| Crystal | Symmetry | Functional | Plasma frequency [eV] |
|---|---|---|---|
| TiFeNi2 | P4/mmm | ML-r²SCAN | 3.69 |